Estimates, from a fitted model

Columns: ML-estimated total thermal conductivity [W/mK]; ML-estimated formation energy [eV/atom]
KAl9Ge7: 3.98 -0.16
K11Ga6Sb9: 1.58 -0.46
BaNb2V2O11: 2.17 -2.8
CsCdErS3: 1.10 -1.7
BeAl1.99Cr0.01O4: 31.2 -3.4
Si0.9Nb0.1S2: 3.89 -0.8
ZnCd2Te3: 2.50 -0.53
ZrOSb (F-43m): 13.3 -2.1
BaH2Br2O: 0.92 -1.8
CoSb2MoO7: 1.81 -1.6
Cu8GeO6: 1.97 -0.8
InP0.74Sb0.26: 9.2 -0.28
BeP2Sn: 19.3 -0.28
Nb4SnBi12Te19: 0.73 -0.29
Si3NiAs4: 7.3 -0.18
Zr1.12Fe0.196Ru0.784Sb0.9: 4.47 -0.72